Cr3 S6 Sb1 [No. 11], (001) face by ML-RPBE -> adsorption energy of CO by RPBE -0.4 eV